Surrogate-model predictions for materials that may not exist (not first-principles results).

With ML-r2SCAN+rVV10, we obtain for PSbSnZn [Cc, No. 9] (remark: without LO-TO splitting) a highest zone-center phonon of 334 cm⁻¹.

Calculations on AsBLa₂ [Cmcm, No. 63] with ML-r2SCAN yield a predicted band gap of 0.00 eV.

Calculations on gallium(III) sulfide [Imm2, No. 44] with ML-r2SCAN yield an electronic permittivity by r2SCAN of 5.43.

With ML-r2SCAN, we obtain for Y2Rh3CuAl4 [P-4m2] a shear modulus of 22.3 GPa.

With ML-r2SCAN+rVV10 with HSE06 band edges, we obtain for the Co(0001)–lithiophosphate-type Li₃PO₄(110) interface an electron barrier of 4.71 eV.

Calculations on CuPd(110) on ZrSiO4(101) (zircon structure) with ML-r2SCAN+rVV10 (remark: this method failed a lab check) yield a work of separation of 1.29 J/m².

With ML-r2SCAN, we obtain for a dilute Sb solute in V [P4132] a heat of solution from its element of -0.91 eV.

With ML-r2SCAN+rVV10, we obtain for the SnSe(100) (Pnma)/hexagonal MoTe₂(0001) interface, lattice match 2 (remark: this method failed a lab check) a work of separation of 0.35 J/m².

Calculations on amorphous Ga₀.₃₅Ge₀.₃₄As₀.₂₃Mg₀.₀₈ with ML-r2SCAN+D3 (remark: a learned potential made the glass) yield a formation energy of -0.35 eV/atom.

With ML-r2SCAN+rVV10 with HSE06 band edges, we obtain for the Pt(001)–matlockite-type BiOCl(001) interface an electron barrier of 0.32 eV.

Calculations on CrGeNi₁₄ [P4/mmm, No. 123] with ML-r2SCAN yield a shear modulus of 94 GPa.

With ML-r2SCAN+rVV10, we obtain for the stannite Ag₂ZnSnS₄(001)/L12 VIr₃(100) interface, lattice match 4 (remark: this method failed a lab check) a work of separation of 2.74 J/m².

With ML-HSE06, we obtain for amorphous Se₀.₆₄As₀.₂₅Ga₀.₀₇Si₀.₀₄ (remark: a learned potential made the glass) a predicted gap without tail states of 2.19 eV.

With ML-r2SCAN, we obtain for the (201) surface plane of Ca₈GeIrMg₇Ni₇ [Pnma, No. 62] a surface energy of 0.86 J/m².

With ML-r2SCAN+rVV10 with HSE06 band edges, we obtain for the cubic BaTe(100)/tetragonal SnO₂(110) interface, lattice match 2 a valence offset (film less substrate) of 2.71 eV.

With ML-r2SCAN, we obtain for Ac₃InPdSe₇Sr [Cm, No. 8] a static dielectric constant of 20.5.

With ML-r2SCAN+rVV10 with HSE06 band edges, we obtain for the orthorhombic LaScO₃(100)/orthorhombic BaCO₃(100) interface a valence offset (film less substrate) of 0.67 eV.

Calculations on Ni and Se on each other's sites in NiPd3Se4 [P42/m] (charge: 0) with ML-r2SCAN+rVV10 yield an energy to exchange two nearby atoms of 2.90 eV.

With ML-r2SCAN, we obtain for Ga₆S₈Se₂Sr [Cmmm, No. 65] (remark: without LO-TO splitting) a highest zone-center phonon of 435 cm⁻¹.

Calculations on the (0001) surface of Pb3Sb2S8 [R-3c] (from the bulk band edges) with ML-HSE06 yield an ionization energy of 6.26 eV.

With ML-r2SCAN, we obtain for the (001) surface of LaYSe3 [Cmcm] (from the bulk band edges) an ionization energy of 5.02 eV.

Calculations on Pm-3m VTc(110) on Immm Rb2PtS2(011) with ML-r2SCAN+rVV10 (remark: this method failed a lab check) yield a work of separation of 1.14 J/m².

Calculations on an InₓAl₁₋ₓP (x = 0.8125)/ZnₓMg₁₋ₓTe (x = 0.6875) heterostructure, coherently strained to (001)-oriented MgS₀.₃₁₂₅Te₀.₆₈₇₅ with ML-HSE06+SOC (remark: this method failed a lab check) yield a hole barrier from the first layer into the second of 0.04 eV.

Calculations on the (10-11) surface plane of Al₂InPd₉ [R-3c, No. 167] with ML-r2SCAN yield a work function of 4.56 eV.